Estimated by a model fitted to DFT

Sr3V2O8 (0001) deposited on cubic ZrO2 (111) was studied in ML-predicted r²SCAN+rVV10, where its work of separation equals 0.5 J/m².